Compound  Symmetry  System  Method  Remark  Result
ZnTa2N4  I-42d, #122  evaluated at temperature T = 300 K  ML-DFT-r2SCAN  -  isotopically pure κ_ph 11.6 W m⁻¹ K⁻¹
Ca2HfO4  P21/c, #14  -  ML-r2SCAN, quasi-harmonic to first order  -  direction-averaged linear expansion coefficient α_L(300 K) computed with the r2SCAN functional 9.8 ppm/K
amorphous Si71Ge13Ti12P4 oxide  -  -  ML-r2SCAN+rVV10  a learned potential made the glass  ΔE_form -2.82 eV per atom
platinum(110) (Fm-3m) deposited on Nb2B3(010) (Cmcm)  -  -  ML-r2SCAN+rVV10  this method failed a lab check  ideal work of separation 5.55 J/m^2
potassium in iridium at 450 K  -  -  ML-DFT-r2SCAN  -  Gibbs energy of GB segregation -2.13 eV
RhInSn3  C2/m, #12  -  ML-DFT-r2SCAN  -  Drude plasma frequency 3.94 eV
PtSeAgAu  P4mm, #99  -  ML-DFT-r2SCAN  -  formation enthalpy -0.08 eV per atom
AuZn(110) (Pm-3m) deposited on Nb3Se4(10-10) (P63/m)  -  -  ML-r2SCAN+rVV10  this method failed a lab check  ideal work of separation 1.41 J/m^2
Li in Ti at 800 K  -  -  ML-DFT-r2SCAN  -  Gibbs energy of GB segregation -0.15 eV
Li3Ga(BO3)2  P-1  (01-1) surface  ML-r2SCAN+rVV10  -  ionisation energy 6.10 eV
Si0.52Al0.25La0.23O1.237N0.349 glass  -  -  ML-DFT-HSE06  a learned potential made the glass  predicted band gap including tail states 4.49 eV
Ca2SrSb18(110) surface  P4/mmm, #123  -  an ML model of the study of adsorption in HSE06+D4 (starting from r2SCAN's structures)  -  adsorption energy of oxygen from HSE06 with the D4 dispersion correction 0.21 eV
CeS(101) surface  Pnma, #62  -  ML-DFT-r2SCAN  -  vacuum work function 2.82 eV
C18H14ClN3  P-1, #2  -  ML-r2SCAN+rVV10  -  CBM effective mass 6.7 m0
C12H12BF2N3O  P-1, #2  -  ML-r2SCAN+rVV10  -  CBM effective mass 5.3 m0
Ir5CdP(001) surface  P4/mmm, #123  -  ML-DFT-r2SCAN  -  E_ads(H) from r2SCAN -0.59 eV